Machine-learning estimates, not calculations

Pt(111) on Pd2Si(0001) (Fe2P structure)
functional: ML-predicted r2SCAN+rVV10
remark: this method has passed no lab check, and failed one on pairs that react
interfacial work of separation: 3.5 J/m2

Fd-3m LiGa(111) on Pnma BaH2(100)
functional: ML-predicted r2SCAN+rVV10
remark: this method failed a lab check: work of separation
interfacial work of separation: 0.9 J/m2

M'-GdTaO4(001) on top of rhombohedral Al6Ge5(10-11)
functional: ML-predicted r2SCAN+rVV10
interfacial work of separation: 1.4 J/m2

fcc Rh(100) on top of orthorhombic Ag2GeO3(001)
functional: ML-predicted r2SCAN+rVV10
remark: this method failed a lab check: work of separation
interfacial work of separation: 2.6 J/m2